Crystal  Method  Remark  E [GPa]
In0.21Sb0.22Te0.57 glass  ML-r2SCAN+rVV10  a learned potential made the glass  23.5
Ge0.12Te0.72Se0.16 glass  ML-r2SCAN+rVV10  a learned potential made the glass  18.1
Sb0.23Se0.77 glass  ML-r2SCAN+rVV10  a learned potential made the glass  16.9
HfYZrAlOxNy glass (Hf:Y:Zr:Al = 43:28:17:12, O:N = 53:47)  ML-r2SCAN+rVV10  a learned potential made the glass  140
amorphous Al18P12Se70  ML-r2SCAN+rVV10  a learned potential made the glass  19.4
amorphous Co92B8  ML-DFT-r2SCAN  a learned potential made the glass; the modulus is about 15% above a fully relaxed glass's  158
amorphous As25Te75  ML-r2SCAN+rVV10  a learned potential made the glass  18.8
Zr0.4Hf0.35Al0.25O1.875 glass  ML-r2SCAN+rVV10  a learned potential made the glass  146